Estimates, from a fitted model

Columns: ML-estimated highest phonon frequency [cm⁻¹]; ML-estimated formation enthalpy [eV/atom]
As0.97Sb0.03I3 (R-3): 212, -0.15
Al5In4Sb9 (aluminum indium antimonide): 318, -0.22
Sr2Fe0.6Ni0.4TeO6: 758, -2.3
cubic SnAs2 (tin arsenide) (No. 205): 210, -0.08
Mg2Te5P2S: 499, -0.50
BaTmFe2SbAs2: 268, -0.8
Ca0.99Y0.01B6: 1292, -0.44
La2Li0.58Cu0.42O4 (lanthanum lithium copper oxide): 658, -3.2
NaSn2ZnF11 (sodium tin zinc fluoride): 669, -2.7
Ir-Pd compound Ir7Pd: 211, 0.02
Ni2GeSe4: 276, -0.38
LiBr0.92I0.08: 190, -1.8
Cs2CaGeO4 (Pca21): 776, -2.4
LaAl3B4O12: 1367, -3.2
AgZnP: 278, -0.18
RbAg(CN)2: 2209, 0.04
Cu0.3Ag0.7SO4: 1198, -1.1
NaH6TcO7: 2550, -1.2
CsGe3: 276, -0.19
Nd2Mo3S12: 497, -1.0
Sr3Nb6Si4O26: 1112, -3.1
K3BrO: 266, -1.6
Hg0.04Mg0.96Se (mercury magnesium selenide): 241, -1.5
Gd3AlBr0.1358N0.7692O0.1: 381, -1.0